Neural-network predictions for real and hypothetical materials

Task: estimate the ML-r2SCAN+rVV10 result for Ti2Cu9MoPt6Se6 (C2/m).
Answer: ΔHf -0.3 eV/atom